Estimates for ideal, clean interfaces

crystal  functional  work of separation [J/m²]
Fm-3m ThP(100) on Pm-3m FeRh(110)  surrogate r2SCAN+rVV10  2.32